ML-r2SCAN+rVV10 gives Rb$_{2}$HfSeS$_{2}$ (Cmcm) a hole mass of 0.82 m₀.